1. Hf2ScSi3PdPt2 (#63): ML-r²SCAN enthalpy of formation -1.06 eV atom⁻¹
2. Ge2PoO6 (#60): ML-r²SCANh enthalpy of formation -1.55 eV atom⁻¹
3. Ca2Bi4Mo3Pd5 (#71): ML-r²SCAN enthalpy of formation -0.27 eV atom⁻¹
4. Y2Rh2Zn3 (#12): ML-r²SCAN enthalpy of formation -0.65 eV atom⁻¹